Estimates, from a fitted model

Columns: ML-estimated formation energy [eV/atom]; ML-estimated bulk modulus B [GPa]; ML-estimated room-temperature thermal conductivity [W/mK]; ML-estimated highest phonon frequency [cm⁻¹]; ML-estimated modulus of rigidity [GPa]
K8GeSe6, -1.2 19.1 0.90 260 8
Al3Y5, -0.46 62 2.22 260 34
cubic Li0.9Cs0.1Cl [Fm-3m], -2.1 28.9 1.62 240 17
CaBe3O4 [P-62c], -3.1 140 7.9 1000 90
Ni2PtO4, -1.0 187 8.4 660 73
CaO12Sc4V2, -3.3 127 3.19 890 56
I2SiO3, -1.5 21.1 3.31 1000 14
Ni3B3O5, -1.8 178 12.7 1200 90